# Properties predicted by machine learning for possibly hypothetical materials

[ML-r²SCAN+U] tetragonal La2CoBO6 (space group P4/mmm), cobalt–boron anti-site defect pair, charge: 0: swap energy ΔE_swap for two nearby atoms = 1.32 eV
[ML-r²SCAN] cubic Cd4Al6MoO16 (space group I-43m), at 300 K: lattice thermal conductivity κ_pure of isotopically pure material = 4.6 W m⁻¹ K⁻¹